Surrogate-model predictions

ferroelectric orthorhombic HfO2, complex of Lu at a Hf site and Ti at a Hf site by surrogate HSE06 => reaction energy gain for Lu_Hf(0) + Ti_Hf(0) → Lu_Hf–Ti_Hf(0) 0.24 eV
tetragonal GeO2, Li_Ge substitutional defect in the first coordination shell of Ga occupying one Ge site by estimated HSE06 => binding energy for Ga_Ge(-1) + Li_Ge(-3) → Ga_Ge–Li_Ge(-4) -1.2 eV